Predictions of a model fitted to DFT for possibly hypothetical materials:

crystal & symmetry & functional & result \\
\hline
silver mercuric iodide & I4̄, no. 82 & ML-HSE06 & high-frequency dielectric constant ε∞ 4.91 \\
F9 Ge1 Mn2 & I4̄c2, no. 120 & ML-r²SCAN+U and HSE06 & high-frequency dielectric constant ε∞ 2.33 \\
Ca1 H2 Na2 O2 & F4̄3m, no. 216 & ML-r2SCAN & ion-clamped dielectric constant (r²SCAN) 2.68 \\
Ga1 Ni1 O4 Zn1 & C2/c, no. 15 & ML-r²SCAN+U and HSE06 & high-frequency dielectric constant ε∞ 4.88 \\
In3 N5 Zn1 Zr1 & R3m, no. 160 & ML-r2SCAN & ion-clamped dielectric constant (r²SCAN) 8.3 \\
La3WO6Br3 & P63/m & ML-HSE06 & high-frequency dielectric constant ε∞ 4.46 \\
Co1 O6 Y2 Zr1 & P2₁/c, no. 14 & ML-HSE06 & high-frequency dielectric constant ε∞ 4.25 \\
As1 F4 Na1 & P2₁/c, no. 14 & ML-HSE06 & high-frequency dielectric constant ε∞ 2.10 \\
Ni3 O4 Zn1 & P4/mmm, no. 123 & ML-HSE06 & high-frequency dielectric constant ε∞ 4.97 \\
Cu1 I1 In31 P31 & R3m, no. 160 & ML-r²SCAN and r²SCAN+rVV10 & high-frequency dielectric constant ε∞ 10.1 \\
NaAlH4 & P42/nmc & ML-r2SCAN & high-frequency dielectric constant ε∞ 3.00 \\
KCaH3 & Pm-3m & ML-HSE06 & high-frequency dielectric constant ε∞ 2.90 \\
Ba1 C2 Ni1 O6 & P321, no. 150 & ML-r2SCAN & high-frequency dielectric constant ε∞ 3.04 \\
ditantalum pentoxide & C2/c, no. 15 & ML-HSE06 & high-frequency dielectric constant ε∞ 4.69 \\
ordered Cs₀.₂₅Rb₁.₇₅Ag₂GeO₄ & Pmc2₁, no. 26 & ML-r2SCAN & high-frequency dielectric constant ε∞ 3.48 \\
Al2 Ga2 S8 Te1 Zn1 & P321, no. 150 & ML-HSE06 & high-frequency dielectric constant ε∞ 5.56 \\